Estimated by a model fitted to DFT

ML-r2SCAN+rVV10 run on Ru₂Si(010) (Pnma)/ErNiSb(110) (F4̄3m) (remark: this method failed a lab check: work of separation) finished: work of separation = 3.19 J/m²